Q: What does ML-r2SCAN+rVV10 with HSE06 band edges give for Ta2O5(100) (B-type pentoxide structure) with a Nb(110) overlayer?
A: The n-type Schottky barrier height is 0.85 eV.

Q: What does ML-r2SCAN+rVV10 with HSE06 band edges give for HfO2(−111) (baddeleyite structure) with a Cd(0001) overlayer?
A: The n-type Schottky barrier height is 1.50 eV.

Task: estimate the ML-r2SCAN+rVV10 with HSE06 band edges result for SnO2(101) (rutile structure) with an Al(001) overlayer.
Answer: n-type Schottky barrier height -0.44 eV

Task: estimate the ML-r2SCAN+rVV10 with HSE06 band edges result for LaScO3(010) (orthorhombic perovskite structure) with a Ni(111) overlayer.
Answer: n-type Schottky barrier height 3.24 eV

Q: What does ML-r2SCAN+rVV10 with HSE06 band edges give for Mg(0001) on NaF(001) (rock salt structure)?
A: The n-type Schottky barrier height is 2.52 eV.

Task: estimate the ML-r2SCAN+rVV10 with HSE06 band edges result for Al(111) on Nb2O5(100) (B-type pentoxide structure).
Answer: n-type Schottky barrier height 0.34 eV

Task: estimate the ML-r2SCAN+rVV10 with HSE06 band edges result for CaZrO3(001) (orthorhombic perovskite structure) with a Zn(0001) overlayer.
Answer: n-type Schottky barrier height 1.73 eV

Q: What does ML-r2SCAN+rVV10 with HSE06 band edges give for ZrO2-terminated BaZrO3(001) (cubic perovskite structure) with a Ga(010) overlayer?
A: The n-type Schottky barrier height is 1.49 eV.